Estimates, from a fitted model

# ML-estimated enthalpy of formation [eV/atom]; ML-estimated θ_D [K]; ML-estimated volume per atom [Å³ per atom]; ML-estimated Youngs modulus [GPa]
HgSiO$_{3}$: -2.03, 299, 13.26, 83
CoTeBrCl (P-1): -0.56, 166, 25.2, 30.2
tantalum pentaiodide (TaI$_{5}$): -0.47, 99.3, 38.6, 18.3
K6Ti2Mo2O13: -2.47, 341, 15.90, 61
Sr$_{2}$Y$_{2}$Se$_{5}$: -2.22, 241, 28.3, 66
RbSbTe3: -0.44, 133, 37.9, 21.8
La$_{2}$Hf: -0.03, 163, 32.3, 52
hexagonal Nd$_{5}$Sb$_{3}$ (P6$_{3}$/mcm): -1.13, 213, 29.8, 87
BiS$_{0.04}$Se$_{0.96}$I: -0.36, 127, 32.0, 28.5
AsCl$_{4}$: -0.69, 149, 28.7, 12.7
CdGa3I9Cl2: -0.76, 114, 38.8, 16.4
La$_{2}$Si$_{2}$O$_{2}$: -2.39, 371, 19.82, 120
aluminum tungstate (Al$_{2}$W$_{3}$O$_{12}$): -2.52, 369, 15.36, 93
ordered Sn$_{0.5}$Si$_{0.5}$O$_{2}$: -2.50, 571, 11.61, 195
KBrO2F2: -1.14, 211, 17.35, 22.6
HClO$_{4}$: -0.26, 244, 12.62, 16.7
CaGe$_{2}$Bi$_{2}$Cl$_{2}$O$_{7}$: -1.90, 311, 16.05, 83
AlCdNi2: -0.35, 331, 13.38, 133
Li$_{2}$PbS$_{2}$: -1.06, 253, 20.2, 55
MoS3: -0.64, 277, 19.76, 57
Li$_{3}$AlO$_{3}$: -2.68, 773, 9.38, 146
LaGa$_{4}$: -0.52, 301, 20.5, 99
orthorhombic silane (SiH$_{4}$) (P2$_{1}$2$_{1}$2$_{1}$): 0.02, 218, 13.87, 7.1
Pb$_{3}$S$_{22}$: -0.12, 188, 24.3, 27.7